Rough figures, taken from calculations and perturbed at random

| crystal | symmetry | case | method | remark | result |
|---|---|---|---|---|---|
| monoclinic ZrO2 | - | chlorine on the oxygen site paired with germanium replacing a zirconium atom | approximate HSE06 | - | energy gain upon Cl_O(+1) + Ge_Zr(0) → Cl_O–Ge_Zr(+1) 1.81 eV |
| bulk 2H-WS2 | - | oxygen at a sulfur site next to a missing tungsten atom | approximate HSE06 | O_S–v_W(-3) may not be converged; v_W(-3) may not be converged | binding energy (attraction positive) for O_S(0) + v_W(-3) → O_S–v_W(-3) 0.39 eV |
| zinc-blende GaP | - | silicon on the gallium site paired with a silicon atom occupying a gallium site | approximate HSE06 | - | position of the +1/0 level above the VBM 2.09 eV |
| sinoite (Si2N2O) | - | substitutional O on the N site directly beside Al occupying one Si site | approximate HSE06 | - | binding energy (positive if they attract) (Fermi level at the valence band's top) 1.06 eV |
| zinc-blende GaAs | - | Zn_Ga substitution paired with an extra, interstitial H atom | approximate HSE06 | - | Fermi-level-dependent binding energy at the conduction band's bottom -0.27 eV |
| zinc-blende AlAs | - | diffusing Ta interstitials with charge 0, unpaired electrons: 1 | approximate r2SCAN | The search reached its limit of time before it had tried every likely hop, so a lower path is likelier than usual; If the spin changes on the way, to 3 unpaired electrons, the barrier in r2SCAN could be as low as 2.01 eV | migration barrier (in all three dimensions) 1.98 eV |
| bixbyite Y2O3 | - | complex of the H_i defect and substitutional F on the O site at nearest-neighbour separation | approximate HSE06 | - | binding energy of the complex formed via F_O(0) + H_i(-1) → F_O–H_i(-1) 0.28 eV |
| β-Ga2O3 | C2/m | Mg at a site normally held by Ga directly beside the Fe-on-Ga substitution | approximate HSE06 | - | +1/0 charge-state transition energy above the VBM 1.44 eV |
| bixbyite In2O3 | - | vacancy on the In sublattice next to Ga occupying one In site | approximate HSE06 | Ga_In–v_In(+2) can rearrange into a lower defect; the host may rearrange around Ga_In–v_In(+2); the host may rearrange around Ga_In–v_In(+1) | distance of the +2/+1 level below the conduction band 2.19 eV |
| rutile GeO2 | - | Ga occupying one Ge site next to the O vacancy | approximate HSE06 | - | binding energy (positive if they attract) (Ga_Ge(-1) + v_O(+2) → Ga_Ge–v_O(+1)) 1.12 eV |
| 4H-SiC | - | one Ti atom in place of a host Si atom adjacent to one P atom in place of a host Si atom | approximate HSE06 | - | energy released by the reaction P_Si(+1) + Ti_Si(-1) → P_Si–Ti_Si(0) 0.3 eV |
| α-Al2O3 | R-3c | Mg on Al's site next to a vacancy of O | approximate HSE06 | at or just beyond a band edge in HSE06 | ε(-1/-3) − E_V 8.81 eV |
| monoclinic HfO2 | P21/c | Al on Hf's site next to Si on Hf's site | approximate HSE06 | - | E_B (neutral) 0.77 eV |
| ZnTe | - | 0 state of Se_Te + V_Te complex, zinc-blende | approximate r2SCAN | - | kinetic barrier to long-range diffusion (in all three dimensions) 2.29 eV |
| anatase TiO2 | I41/amd | N on the O sublattice as a nearest neighbour of F substituting for O | approximate HSE06 | F_O–N_O(+8) may not be converged; the host may rearrange around N_O(+7); N_O(+7) may not be converged | binding energy (positive if they attract) (F_O(+1) + N_O(+7) → F_O–N_O(+8)) -1.51 eV |
| 2H-WSe2 | P63/mmc | nearest-neighbour pair of the V_W defect and an empty Se lattice site | approximate HSE06 | a lower state of v_Se–v_W(-1) may be missing | 0/-1 thermodynamic level (from VBM) 0.47 eV |